Machine-learning estimates for materials that may not exist

## F impurity in Au at T = 750 K
ML-DFT-r2SCAN results
free energy of segregation to grain boundaries: -0.43 eV

## Cs₂Na₃O₆Re (No. 12)
ML-DFT-r2SCAN results
predicted band gap: 2.66 eV

## AlCrS₄Zn (No. 91), (210) surface plane
an ML model of the study of adsorption in HSE06 (starting from r2SCAN's structures) results
adsorption energy of O by HSE06: 1.03 eV

## scheelite-type hafnium germanate, interstitial Na atom
an ML model of the study of a defect (r2SCAN, against HSE06's band edges) results
remark: further charges may be stable
defect's formation energy in mid-gap, under the growth that favours it: 3.77 eV

## Ra2SnSe4 (Cmmm), (201) surface
ML-r2SCAN+rVV10 results
ionization potential: 4.73 eV

## La (P63/mmc), dilute Ba solute
ML-DFT-r2SCAN results
heat of solution from its element: 0.49 eV

## Ag7Mn(P2O7)4 (C2)
ML-DFT-r2SCAN results
remark: without LO-TO splitting
highest zone-center phonon: 1155 cm-1

## c-BN(110) covered by YGa₆
ML-DFT-r2SCAN results
interface energy: 3.03 J/m²

## KTa₀.₇₅Nb₀.₂₅O₃/Ba₀.₅Pb₀.₅Hf₀.₇₅Ti₀.₂₅O₃ interface on a (001) LaScO₃ substrate
an ML model of a dielectric-dependent hybrid + spin-orbit coupling results
remark: this method failed a lab check
hole barrier from the first layer into the second: -0.56 eV

## SrZn2Se3 (Imm2), (010) surface
an ML model of the study of adsorption in HSE06+D4 (starting from r2SCAN's structures) results
adsorption energy of H by HSE06+D4: 1.57 eV

## Mg impurity in Al at T = 550 K
ML-DFT-r2SCAN results
free energy of segregation to grain boundaries: -0.32 eV

## Ag(001) in contact with CoSi₂(111)
ML-r2SCAN+rVV10 results
remark: this method failed a lab check
work of separation: 2.38 J/m²

## CsGaSCl2 (Immm), (130) surface
ML-DFT-r2SCAN results
ionization potential: 6.27 eV

## C₃H₄KN₉O₃ (No. 2)
ML-DFT-r2SCAN results
predicted band gap: 2.82 eV

## a-Mg₀.₂₇Ga₀.₀₉Se₀.₆₄
ML-r2SCAN with HSE06's shift results
remark: a learned potential made the glass; this method failed a lab check
predicted Tauc gap: 2.18 eV

## a-CaScOxNy (Ca:Sc = 53:47, O:N = 49:51)
ML-r2SCAN with HSE06's shift results
remark: a learned potential made the glass; this method failed a lab check
predicted Tauc gap: 2.99 eV

## β-Al₀.₅In₀.₂₅Ga₁.₂₅O₃/β-(Al₀.₆₂₅Ga₀.₃₇₅)₂O₃ interface on a (−201) β-Al₁.₂₅In₀.₂₅Ga₀.₅O₃ substrate
an ML model of a dielectric-dependent hybrid + spin-orbit coupling results
remark: this method failed a lab check
hole barrier from the first layer into the second: 0.49 eV

## Hf₃MoN₆ (No. 62)
ML-DFT-r2SCAN results
electronic permittivity: 10.1

## C₁₆H₁₄N₂OS₂ (No. 5)
ML-r2SCAN+rVV10 results
electron effective mass: 5.7 m_e

## AgCl₂CsHg (No. 11)
ML-r2SCAN+rVV10 results
hole mass: 1.14 m_e

## a-Si₀.₄La₀.₃₁Zr₀.₁₆Mg₀.₁₃O₁.₇₁₅
ML-r2SCAN with HSE06's shift results
remark: a learned potential made the glass; this method failed a lab check
predicted Tauc gap: 5.84 eV

## Co₀.₇₄Bi₀.₁B₀.₁₆ amorphous alloy
ML-DFT-r2SCAN results
remark: a learned potential made the glass
formation energy: 0.16 eV/atom

## ClMoSe₄ (No. 115)
ML-r2SCAN+rVV10 results
electron effective mass: 0.78 m_e

## Be₃Cd₁₆S₂₀Sn (No. 82)
ML-DFT-r2SCAN results
mean lattice thermal conductivity with one isotope of each element at 300 K by the Boltzmann equation in r2SCAN: 2.28 W/(m K)